Estimated by a model fitted to DFT

ML-predicted r2SCAN+rVV10 predicts that P-6m2 WC(10-11) on Pnma TiSi(001) has an ideal work of separation of 3.73 J m-2.
ML-predicted r2SCAN+rVV10 predicts that TaN-terminated ε-TaN-structured TaN(0001) covered by Rh(111) (remark: this method has passed no lab check, and failed one on pairs that react) has an ideal work of separation of 3.18 J m-2.
ML-predicted r2SCAN+rVV10 predicts that a film of NbAs(103) on In(110) has an ideal work of separation of 1.32 J m-2.
ML-predicted r2SCAN+rVV10 gives a film of InTe(100) on Ag2BaS2(10-11) (remark: this method failed a lab check: work of separation) an ideal work of separation of 0.51 J m-2.
ML-predicted r2SCAN+rVV10 predicts that Fm-3m NiSi2(110) on Pna21 CdP2(100) (remark: this method failed a lab check: work of separation) has an ideal work of separation of 0.99 J m-2.
ML-predicted r2SCAN+rVV10 gives P63/mmc Re(0001) on I4/mcm Hf2Ge(112) an ideal work of separation of 4.08 J m-2.
ML-predicted r2SCAN+rVV10 gives a film of YRh2(100) on BaHBr(001) (remark: this method failed a lab check: work of separation) an ideal work of separation of 0.58 J m-2.
ML-predicted r2SCAN+rVV10 predicts that a film of Pt(110) on InF3(01-12) (remark: this method failed a lab check: work of separation) has an ideal work of separation of 0.86 J m-2.
ML-predicted r2SCAN+rVV10 gives a film of VP(10-10) on Ti3O(10-11) an ideal work of separation of 3.44 J m-2.
ML-predicted r2SCAN+rVV10 gives a film of Nb(110) on LiZnN(110) (remark: this method failed a lab check: work of separation) an ideal work of separation of 3.06 J m-2.
ML-predicted r2SCAN+rVV10 gives P63/mmc MgMoN2(0001) on P6322 BaAl2O4(0001) an ideal work of separation of 2.55 J m-2.
ML-predicted r2SCAN+rVV10 gives Im-3m Mo(100) on Fm-3m DyH2(111) an ideal work of separation of 2.79 J m-2.
ML-predicted r2SCAN+rVV10 gives a film of ZnWO4(010) on CdAs2O6(10-10) an ideal work of separation of 0.78 J m-2.
ML-predicted r2SCAN+rVV10 predicts that Fd-3m Bi2Ir2O7(100) on Fm-3m Ag(110) has an ideal work of separation of 1.23 J m-2.
ML-predicted r2SCAN+rVV10 gives Pna21 MgSiN2(010) on Pnnm InS(010) an ideal work of separation of 1.11 J m-2.
ML-predicted r2SCAN+rVV10 predicts that Fm-3m PrN(100) on I4/mmm RbAgO(110) has an ideal work of separation of 0.62 J m-2.
ML-predicted r2SCAN+rVV10 predicts that a film of Ru5Si3(010) on MoP(10-11) has an ideal work of separation of 3.6 J m-2.
ML-predicted r2SCAN+rVV10 gives a film of IrO2(110) on Zr5Te4(110) an ideal work of separation of 2.58 J m-2.
ML-predicted r2SCAN+rVV10 predicts that P-31c Ti3O(10-10) on P63/mmc Ti2InN(0001) has an ideal work of separation of 3.64 J m-2.
ML-predicted r2SCAN+rVV10 gives Pm-3m YPd3(100) on Pm-3m Pd3Sn(111) an ideal work of separation of 2.98 J m-2.
ML-predicted r2SCAN+rVV10 predicts that a film of BaTiF6(01-12) on TmN(100) has an ideal work of separation of 0.72 J m-2.
ML-predicted r2SCAN+rVV10 predicts that a film of PdSi(101) on TmNiSb(110) (remark: this method failed a lab check: work of separation) has an ideal work of separation of 2.25 J m-2.
ML-predicted r2SCAN+rVV10 gives a film of Ti6O(0001) on MoC(11-20) an ideal work of separation of 6.04 J m-2.
ML-predicted r2SCAN+rVV10 gives a film of CaAgP(10-10) on SrMg2N2(0001) an ideal work of separation of 1.15 J m-2.